Estimates for ideal, clean interfaces

compound & method & remark & ideal work of separation [J/m2] \\
\hline
orthorhombic Pt2Ge3(100)/orthorhombic Ta5B6(010) & surrogate r2SCAN+rVV10 & - & 4.01 \\
P4/nmm CuMnAs(100) on Fm-3m Ca(100) & surrogate r2SCAN+rVV10 & - & 1.84 \\
orthorhombic HfSi(001)/PuBr3-type DyCl3(021) & surrogate r2SCAN+rVV10 & this method failed a lab check: work of separation & 0.74 \\
tetragonal Hf2Ge(112)/hexagonal BeO(0001)B & surrogate r2SCAN+rVV10 & this method failed a lab check: work of separation & 1.74 \\
cubic Laves phase NdPt2(111)/hexagonal BaNiO3(10-10) & surrogate r2SCAN+rVV10 & this method failed a lab check: work of separation & 3.41 \\
P4/mbm Hf3Si2(100) on Fm-3m Pd(100) & surrogate r2SCAN+rVV10 & - & 5.04 \\
face-centered cubic Ag(110)/α-Pt2Si(100) & surrogate r2SCAN+rVV10 & - & 2.63 \\
cubic ZrN(100)/L10 NbIr(100) & surrogate r2SCAN+rVV10 & - & 3.4 \\